README: all listed values are machine-learned estimates of what the stated method would give and should not be cited as calculations or measurements. Some random noise has been added.

ML-HSE06 total binding energy for a vacancy with four C on neighbouring lattice sites in Si-I (remark: all defects neutral): 2.33 eV.
This section concerns the Zn (0001)/NbB (111) (CrB type) boundary decorated with an amount of F equivalent to 0.79 ML (remark: this method has passed no lab check, and failed one on pairs that react), whose work of separation (relaxed separated slabs minus the joined interface, per unit area, with the impurity on its preferred side) in ML-r2SCAN+rVV10 is 0.5 J m⁻².
In ML-HSE06, the binding energy E_b (positive = bound) for neutral pair from neutral constituents associated with a complex of an interstitial aluminum atom and an interstitial chromium atom (Al_i–Cr_i) in Si-I is about 1.0 eV.
System: Hfᵢ-Tiᵢ in diamond cubic silicon (Fd3̄m); functional: ML-HSE06; complex binding energy for neutral defects (positive means attraction): 1.04 eV.
The association energy (neutral defects, positive if bound) that ML-HSE06 assigns to interstitial Ni next to interstitial Ti in BN (F-43m) is about 2.7 eV.
The table lists the ML-HSE06 interstitial-to-cluster binding energy for the defect in diamond-cubic Ge (Fd-3m) made by adding the Nb_i defect to a vacant site bordered by one Sb in substitutional positions (remark: all defects neutral) as 2.9 eV.
